Estimates, from a fitted model

ML-estimated band gap [electronvolts]:
Cd₀.₀₂In₀.₉₅Te₀.₀₅As₀.₉₈: 0.56
Rb₂SnI₀.₄Cl₅.₆: 3.4
Dy₂VO₃: 0.62
Bi₂SeS₂: 0.56
AgBi₀.₉₅Sb₀.₀₅Se₁.₆S₀.₂Te₀.₂: 0.54
Cs₂In₆Co₄Pb₃S₁₇: 1.7
Ag₃Sc(NO₄)₂: 3.0
TmV₀.₉₅As₀.₀₅O₄: 3.7
Ba₀.₂₆Sr₀.₇₄TiO₃: 3.3
CrSi0.96Ge0.04Te3: 0.39
Sr₂SiS₄: 3.9
GdSeI (R3̄m): 3.0
Mn₂Ga₄Ag₂GeS₁₁: 2.8
CsPSe3: 2.1
Nd₃Br₃WO₆: 3.3
Cd0.96Zn0.04S: 2.5
BaScAgS₃: 2.2
Rb₁.₃Cs₀.₇TeI₆: 1.5
RbNbSe6: 1.4
Mg₆GeRh₂Se₁₁: 1.3
Fe2O2.95S0.05: 2.2
Na₀.₈K₀.₂SmS₂: 3.5
CsBaSbS₃: 2.6
CdSnSb2: 0.09
SrNb₂Al₂O₉: 4.1
EuAg₂SiS₄: 2.3
CaCd2P0.8N1.2: 1.2
Tm₂CaS₄: 3.0
H8B5: 6.9
NiBiBrO₂ (P2₁/m): 2.3
ZnSe₀.₉₈Te₀.₀₂: 2.6
La₆Al₂Sn₀.₄Ge₀.₆S₁₄: 2.7